Approximate values from a learned model (not simulated directly):

ML-HSE gives C22H29BO4 (space group P1) an estimated direct band gap of 4.3 eV.

ML-r2SCAN shifted to the HSE06 gap predicts that CsHg3ZnP3 (cesium mercury zinc phosphide) (space group Pmm2) has an estimated absorption edge offset above E_g of 0.37 eV.

ML-r²SCAN gives BaPdAl3 intermetallic (space group Cmcm) a volume-specific absorption cross-section σ_abs/V of a small sphere in H₂O (400–700 nm) of 20 μm²/μm³.

ML-r2SCAN+rVV10 gives Cd2Zn2TeS3 (space group C2) (calculated at 300 K) a frequency at which the normalised accumulated lattice thermal conductivity reaches 50% of 32 1/cm.

ML-r²SCAN predicts that Ba3CaLa2Ag18 intermetallic (space group R-3m) has an ε_2 at 633 nm of 10.

ML-r2SCAN shifted to the HSE06 gap gives SrCaCdO3 (strontium calcium cadmium oxide) (space group Pnnm) an index of refraction along c at a wavelength of 589 nm of 2.0.

ML-r2SCAN+rVV10 gives the GaSe(0001) [P-6m2]/cubic TiC(100) interface a shortest distance across the interface of 3.2 Å.

ML-r²SCAN predicts that Ca3SF3 (space group R-3) has an electron m* (∥ c) of 2.0 m_0.

ML-r²SCAN predicts that Hf9Al10Zn3Fe2Ni6 (space group P1) has a reflectivity at 450 nm of 52 %.

ML-HSE gives SnSe2O5 (space group C2/c) an optical reflectivity at photon energies below E_g of 0.10.

ML-HSE gives K2CeLaS4 (potassium cerium lanthanum sulfide) (space group P2/m) an estimated direct band gap of 3.0 eV.

ML-r²SCAN gives Hf2TiC3 (hafnium titanium carbide) (space group P-3m1) a vibrational free energy at 1000 K of -193 meV per atom.